ML-r²SCAN+rVV10 predicts that melt-quenched amorphous GeO₂-SrO-SiO₂-Al₂O₃ (molar ratio 69.1:18.6:9.3:3.1) (remark: a learned potential made the glass) has an E-modulus of 60 GPa.
ML-DFT (r2SCAN) predicts that melt-quenched amorphous Sr₆₀W₃₂Se₈ (remark: a learned potential made the glass; the modulus is about 15% above a fully relaxed glass's) has an E-modulus of 25.0 GPa.
ML-r²SCAN+rVV10 predicts that amorphous P53Sn38Nb9 oxide (remark: a learned potential made the glass) has an E-modulus of 67 GPa.
ML-r²SCAN+rVV10 predicts that melt-quenched amorphous S₈₃Te₁₁As₆ (remark: a learned potential made the glass) has an E-modulus of 11.5 GPa.